A fitted model's guesses for materials that may not exist

Al2BiSe (I41/amd), (103) face; ML-r2SCAN+rVV10; electron work function 4.27 eV
K2Sr2LiZr2TaO10 (C222), absolute temperature 300 K; ML-r2SCAN meta-GGA; isotopically pure lattice thermal conductivity 2.10 W m⁻¹ K⁻¹
Zr3C (P6322), (10-11) face; ML-r2SCAN meta-GGA; γ_surf 2.01 J m-2
a-(SiO2)0.857(B2O3)0.074(La2O3)0.069; ML-r2SCAN+rVV10 (remark: a learned potential made the glass); mass density (ρ) 2.75 g/cm3
YZr2W2C (Imma), (211) face; ML-r2SCAN meta-GGA; electron work function 3.49 eV
CdHg3Pt6O16 (C2/m); ML-r2SCAN+U+rVV10; bulk modulus K 112 GPa
Y4Co (Fdd2), (010) surface; ML-r2SCAN meta-GGA; γ_surf 0.94 J m-2
CoNbO4 (C2/m), (001) face; an ML model of the study of adsorption in HSE06 (starting from r2SCAN's structures); DFT-HSE06 adsorption energy of atomic hydrogen -1.14 eV